FeAl2S4 exhibits an ML-estimated optical dielectric constant of 6.2.
material=Sr2AsO3N, property=ML-estimated formation enthalpy, value=-2.20 eV/atom